Q: What does ML-r²SCAN with hybrid band edges give for the interface between amorphous Si₀.₇Al₀.₃O₁.₈₅ and GaP (remark: a learned potential made the glass; this method failed a lab check)?
A: The conduction band offset (Si₀.₇Al₀.₃O₁.₈₅ relative to GaP) is 3.16 eV.

Q: What does ML-r²SCAN with hybrid band edges give for the interface between amorphous Ge₀.₆Nb₀.₄O₁.₆N₀.₄ and GaN (remark: a learned potential made the glass; this method failed a lab check)?
A: The conduction band offset (Ge₀.₆Nb₀.₄O₁.₆N₀.₄ relative to GaN) is 0.86 eV.

Task: estimate the ML-r²SCAN with hybrid band edges result for the interface between amorphous Ge₀.₈Sc₀.₂O₁.₉ and ML MoSe₂ (remark: a learned potential made the glass; this method failed a lab check).
Answer: conduction band offset (Ge₀.₈Sc₀.₂O₁.₉ relative to MoSe₂) 0.44 eV

Task: estimate the ML-r²SCAN with hybrid band edges, after melting in r²SCAN result for the interface between amorphous Sc₂O₃ and Ge (remark: this method failed a lab check).
Answer: conduction band offset (Sc₂O₃ relative to Ge) 2.59 eV

Q: What does ML-r²SCAN with hybrid band edges give for the interface between amorphous P₀.₈Sc₀.₂O₁.₆₇N₀.₄₂ and GaN (remark: a learned potential made the glass; this method failed a lab check)?
A: The conduction band offset (P₀.₈Sc₀.₂O₁.₆₇N₀.₄₂ relative to GaN) is 3.94 eV.

Task: estimate the ML-r²SCAN with hybrid band edges result for the interface between amorphous Si₀.₈P₀.₂O₂.₁ and In₂AsP (remark: a learned potential made the glass; this method failed a lab check).
Answer: conduction band offset (Si₀.₈P₀.₂O₂.₁ relative to In₂AsP) 4.79 eV

Q: What does ML-r²SCAN with hybrid band edges give for amorphous Ca2Nb2O7 on GaN (remark: a learned potential made the glass; this method failed a lab check)?
A: The conduction band offset (Ca₂Nb₂O₇ relative to GaN) is 1.39 eV.

Q: What does ML-r²SCAN with hybrid band edges give for amorphous Zn0.8La0.2O1.1 on monolayer WSe2 (remark: a learned potential made the glass; this method failed a lab check)?
A: The conduction band offset (Zn₀.₈La₀.₂O₁.₁ relative to WSe₂) is 0.66 eV.

Task: estimate the ML-r²SCAN with hybrid band edges, after melting in r²SCAN result for amorphous CaSiO3 on SiGe (remark: this method failed a lab check).
Answer: conduction band offset (CaSiO₃ relative to SiGe) 2.67 eV

Task: estimate the ML-r²SCAN with hybrid band edges result for amorphous Al0.6Si0.4O0.38N0.88 on monolayer WSe2 (remark: a learned potential made the glass; this method failed a lab check).
Answer: conduction band offset (Al₀.₆Si₀.₄O₀.₃₈N₀.₈₈ relative to WSe₂) 1.19 eV

Task: estimate the ML-r²SCAN with hybrid band edges result for the interface between amorphous Be₀.₅Si₀.₅O₀.₉₁N₀.₃₉ and 4H-SiC (remark: a learned potential made the glass; this method failed a lab check).
Answer: conduction band offset (Be₀.₅Si₀.₅O₀.₉₁N₀.₃₉ relative to 4H-SiC) 2.25 eV

Q: What does ML-r²SCAN with hybrid band edges give for the interface between amorphous Lu₀.₅Zr₀.₅O₁.₅N₀.₁₇ and ML MoS₂ (remark: a learned potential made the glass; this method failed a lab check)?
A: The conduction band offset (Lu₀.₅Zr₀.₅O₁.₅N₀.₁₇ relative to MoS₂) is 2.64 eV.